Estimates for ideal, clean interfaces

According to ML-r2SCAN+rVV10, R-3c IrF3(10-11) grown on R-3c Ga2O3(10-11) has an interface separation energy of 1.43 J/m².
At the ML-r2SCAN+rVV10 level, C2 Ni5Ge3(100) on P-4m2 CdZnTe2(100) [zincblende (110)] (remark: this method failed a lab check: work of separation) shows an interface separation energy of 1.31 J/m².
According to ML-r2SCAN+rVV10, I4/mcm Ta2B(001) grown on Pnma CoB(110) has an interface separation energy of 5.82 J/m².
According to ML-r2SCAN+rVV10, P4/mmm FePd(001) grown on Fm-3m PaN(111) has an interface separation energy of 3.93 J/m².
According to ML-r2SCAN+rVV10, Fm-3m Cu(110) grown on P-6m2 TaN(10-10) has an interface separation energy of 2.01 J/m².
At the ML-r2SCAN+rVV10 level, I4/mcm Mo2B(001) grown on Fm-3m NaCl(100) (remark: this method failed a lab check: work of separation) shows an interface separation energy of 0.53 J/m².
According to ML-r2SCAN+rVV10, Pm-3m LaPd3(111) grown on Cmcm CaSO4(001) (remark: this method failed a lab check: work of separation) has an interface separation energy of 0.53 J/m².
At the ML-r2SCAN+rVV10 level, P6/mmm TaB2(10-11) grown on Pm-3m Sc3InN(100) shows an interface separation energy of 3.14 J/m².
At the ML-r2SCAN+rVV10 level, Ca(111) on TaN-ended TaN(11−21) (ε-TaN structure) (remark: this method has passed no lab check, and failed one on pairs that react) shows a work of interfacial separation per unit area of 2.22 J/m².
At the ML-r2SCAN+rVV10 level, Fm-3m Na2Se(111) on I4/mmm Pr2O2Te(101) shows an interface separation energy of 0.68 J/m².
According to ML-r2SCAN+rVV10, Cmce Ga(001) on Pnma NiGe(101) has an interface separation energy of 2.21 J/m².
According to ML-r2SCAN+rVV10, Pm-3m HoTl(111) grown on P-3m1 MgO2H2(0001) (remark: this method failed a lab check: work of separation) has an interface separation energy of 1 J/m².